| Crystal | Space group | System | Functional | Remark | Result |
|---|---|---|---|---|---|
| PtMoV | P4/nmm | - | ML-r²SCAN | - | shear modulus 94 GPa |
| Al2SrS4 | Pbcn | - | ML-r²SCAN | - | total (electronic + ionic) dielectric constant 8.8 |
| BP (001) covered by Ti3Au | - | - | ML-r²SCAN | - | interfacial energy 0.73 J/m² |
| Mg7ZnO8 | P4/mmm | (112) surface | ML-r2SCAN+U | - | surface energy 1.83 J/m² |
| Hg2MgTe3 | Cmc21 | at 300 K | ML-r2SCAN+rVV10 | - | isotopically pure κph 0.47 W/m-K |
| amorphous Si2In2O7 on an InGaAs2 substrate | - | - | ML-r2SCAN with hybrid band edges | a learned potential made the glass; this method failed a lab check | conduction band offset (CBO, Si2In2O7 relative to InGaAs2) 1.22 eV |
| CrAg2Se2F | P-3m1 | - | ML-r²SCAN | - | formation energy from the elements -0.83 eV per atom |
| bilayer V2NiS6 | - | - | ML-r2SCAN+rVV10 | this method failed a lab check | W_sep 0.356 J/m² |
| 1L-Bi2Te3 on a NiAl (110) electrode | - | - | ML-r2SCAN+rVV10 with HSE06 band edges | this method failed a lab check | n-type SBH -0.73 eV |
| VRbF3 | P63/mmc | - | ML-r2SCAN+rVV10 | - | K0 59 GPa |
| Pt2Ag4Ga3Mg4Ba4 | Pm | - | ML-r²SCAN | - | plasma frequency 2.98 eV |
| NiCr3As4 | P2/m | (12-2) surface | an ML model of the study of adsorption in HSE06+D4 (starting from r2SCAN's structures) | - | S* adsorption energy ΔE_ads (hybrid DFT, HSE06+D4) -0.94 eV |
| Te24Se76 glass (at.%) | - | - | ML-r²SCAN | a learned potential made the glass | dielectric constant κ (static) 15.2 |
| Sn2Pd5LaCa | P4/mmm | - | ML-r²SCAN | - | formation energy from the elements -0.71 eV per atom |
| RhGeBi4 | C2/m | - | ML-r2SCAN+rVV10 | - | predicted band-gap energy 0.00 eV |
| Sb2Te (0001)/Cu3PSe4 (010) junction | - | - | ML-r2SCAN+rVV10 | this method failed a lab check | ideal work of separation 0.34 J/m² |